| crystal | symmetry | theory | elastic shear modulus [GPa] |
|---|---|---|---|
| Bi<sub>2</sub>V<sub>3</sub>Ni | No. 166 | ML-r²SCAN | 40.0 |
| Y<sub>2</sub>Zn<sub>3</sub>In<sub>2</sub>O<sub>9</sub> | No. 155 | ML-r²SCAN | 45.4 |